Estimated by a model fitted to DFT

VRh₃(100) with a Sr₂Ru₃O₁₀(101̄) overlayer by estimated r2SCAN+rVV10 => work of separation 4.2 J/m²
Pnma TiSi(110) on Fm-3m Pd(110) by estimated r2SCAN+rVV10 => work of separation 3.94 J/m²
TiNiSn(110) with a SmRh(110) overlayer by estimated r2SCAN+rVV10 (remark: this method failed a lab check: work of separation) => work of separation 3.03 J/m²
Li(110) on Y-ended YB2(0001) (aluminium diboride structure) by estimated r2SCAN+rVV10 (remark: this method has passed no lab check, and failed one on pairs that react) => work of separation 1.4 J/m²
MgV₂O₆(001) with an Y₂C(0001) overlayer by estimated r2SCAN+rVV10 (remark: this method failed a lab check: work of separation) => work of separation 2.85 J/m²
Fm-3m Ir2P(110) on Fm-3m HoS(100) by estimated r2SCAN+rVV10 => work of separation 2.48 J/m²
Ni₃C(011̄2) with a MoC(112̄0) overlayer by estimated r2SCAN+rVV10 => work of separation 4.16 J/m²
Fm-3m Co(111) on P42/mnm RuO2(100) by estimated r2SCAN+rVV10 => work of separation 3.08 J/m²
ThNi₂(0001) with a ThSe(100) overlayer by estimated r2SCAN+rVV10 => work of separation 2.58 J/m²
SrAg₅(0001) with a NiSi₂(111) overlayer by estimated r2SCAN+rVV10 => work of separation 2.04 J/m²
Pm-3m Ni3Si(110) on R-3m SrCN2(01-12) by estimated r2SCAN+rVV10 (remark: this method failed a lab check: work of separation) => work of separation 1.22 J/m²
Ir₂P(100) with a TiSi₂(010) (Cmcm) overlayer by estimated r2SCAN+rVV10 => work of separation 5.52 J/m²
R-3m Ti8C5(01-15) on P4/nmm Ta2Se(001) by estimated r2SCAN+rVV10 => work of separation 1.14 J/m²
Co₂B(101) with a FeCo(110) overlayer by estimated r2SCAN+rVV10 => work of separation 4.21 J/m²
Pm-3m BaZrO3(100) on I41/amd BaCu2O2(001) by estimated r2SCAN+rVV10 => work of separation 2.42 J/m²
NbSb₂(201̄) with a TmTl(100) overlayer by estimated r2SCAN+rVV10 => work of separation 2.57 J/m²
TiAl₃(001) with a ThIr₅(101̄0) overlayer by estimated r2SCAN+rVV10 => work of separation 4.77 J/m²
I4/m Zr5Te4(110) on Pm-3m ThTe(100) by estimated r2SCAN+rVV10 => work of separation 2.16 J/m²
Fm-3m Au(111) on Fd-3m Ge(100) by estimated r2SCAN+rVV10 (remark: this method failed a lab check: work of separation) => work of separation 1.88 J/m²
Pa-3 ZnSe2(100) on I4/mcm SrS2(001) by estimated r2SCAN+rVV10 => work of separation 0.59 J/m²
Bi₂Te₃(0001) with an Ag₂BaS₂(0001) overlayer by estimated r2SCAN+rVV10 => work of separation 0.54 J/m²
B-terminated MgB₂(0001) (aluminium diboride type) with a Ga(010) overlayer by estimated r2SCAN+rVV10 (remark: this method has passed no lab check, and failed one on pairs that react) => work of separation 3.16 J/m²
R3m NiS(02-21) on Pnma Ni2Si(101) by estimated r2SCAN+rVV10 => work of separation 2.25 J/m²
P6/mmm ZrB2(10-11) on Pm-3m YAg(110) by estimated r2SCAN+rVV10 => work of separation 2.66 J/m²